- BaLa2Si6 [P6/mmm], (11-24) surface: ML-r²SCAN work function 3.40 eV